# Properties predicted by machine learning for known or invented materials

Task: estimate the ML-DFT (r2SCAN) result for CaNiHf2O7 (Pm).
Answer: mean linear thermal expansion at 300 K 7.4 ppm/K

Q: What does ML-r²SCAN+rVV10 with HSE06 band edges give for Br on Se's site in Ga2TeSe (P-6m2) (in the growth that favours it most) (remark: further charges may be stable)?
A: The formation energy with Fermi level in mid gap is 1.02 eV.

Task: estimate the ML-DFT (r2SCAN) result for Al2 Br2 Ge1 O4 (No. 62).
Answer: shear modulus 46.8 GPa

Task: estimate the ML-hybrid DFT (HSE06) result for amorphous Si16As11Se73 (remark: a learned potential made the glass).
Answer: predicted gap without tail states 2.51 eV

Q: What does ML-hybrid DFT (HSE06) give for Al4SnS7 (Pc)?
A: The predicted band gap is 3.79 eV.

Task: estimate the ML-DFT (r2SCAN) result for a (103)-oriented surface of cerium nickel germanide CeNi₂Ge₂ (No. 129).
Answer: work function 3.95 eV

Q: What does ML-r²SCAN+rVV10 give for bcc Li(100) on tetragonal Cu₂ZnGeSe₄(001) (remark: this method failed a lab check)?
A: The work of separation is 2.02 J/m².

Task: estimate the ML-r²SCAN+rVV10 result for the C49-type TiSi₂(010)/Ni(111) interface (remark: this method failed a lab check).
Answer: work of separation 4.13 J/m²

Q: What does ML-DFT (r2SCAN) give for intermetallic CaLaPd₄ (No. 71)?
A: The bulk modulus is 95 GPa.

Task: estimate the ML-r²SCAN with HSE06's shift result for amorphous Si₀.₈₈Sr₀.₁₂O₀.₃₄₂N₁.₀₂₅ (remark: a learned potential made the glass; this method failed a lab check).
Answer: predicted Tauc gap 4.65 eV

Task: estimate the ML-r²SCAN0 result for the lithium promethium oxide LiPmO₂ (No. 62).
Answer: static dielectric constant 15.1

Q: What does ML-DFT (r2SCAN) give for the cadmium silver platinum sulfide CdAgPt₂S₅ (No. 4) (remark: without LO-TO splitting)?
A: The highest zone-center phonon frequency is 393 cm⁻¹.